Approximate values from a learned model for possibly hypothetical materials (not first-principles results):

1. Ge<sub>0.9375</sub>Si<sub>0.0625</sub>/CdTe interface on Si(110): ML-HSE06+SOC (remark: this method failed a lab check) band offset VBM(Si<sub>0.0625</sub>Ge<sub>0.9375</sub>) − VBM(CdTe) 0.04 eV
2. CdTe<sub>0.625</sub>Se<sub>0.375</sub>/MgTe<sub>0.75</sub>Se<sub>0.25</sub> interface on GaSb(001): ML-HSE06+SOC (remark: this method failed a lab check) band offset VBM(CdSe<sub>0.375</sub>Te<sub>0.625</sub>) − VBM(MgSe<sub>0.25</sub>Te<sub>0.75</sub>) 0.58 eV